Estimated by a model fitted to DFT

compound & method & remark & result \\
\hline
Pm-3m Ti3AlC(100) on R-3 CaPtF6(11-20) & estimated r2SCAN+rVV10 & this method failed a lab check: work of separation & work of interfacial separation 3.79 J/m² \\
Pt(001) on an olivine-type BeAl$_2$O$_4$(101) substrate & estimated r2SCAN+rVV10 & this method failed a lab check: a work of adhesion's change between two substrates & work of separation (WoS) 1.72 J/m² \\
PdCu$_3$(110)/ZnTe(110) interface & estimated r2SCAN+rVV10 & this method failed a lab check: work of separation & work of interfacial separation 1.56 J/m² \\
TmIn$_3$(110)/GaBO$_3$(10$\bar{1}$1) interface & estimated r2SCAN+rVV10 & this method failed a lab check: work of separation & work of interfacial separation 1.83 J/m² \\
monoclinic MoO$_2$(100)/GaF$_3$(0001) interface & estimated r2SCAN+rVV10 & this method failed a lab check: work of separation & work of interfacial separation 1.32 J/m² \\
NbIr$_3$(110)/NaMgF$_3$(001) interface & estimated r2SCAN+rVV10 & this method failed a lab check: work of separation & work of interfacial separation 1.35 J/m² \\
CaAg(111)/MgO(100) interface & estimated r2SCAN+rVV10 & this method failed a lab check: work of separation & work of interfacial separation 0.54 J/m² \\
HfRu(111)/MgBe$_2$N$_2$(0001) interface & estimated r2SCAN+rVV10 & this method failed a lab check: work of separation & work of interfacial separation 1.71 J/m² \\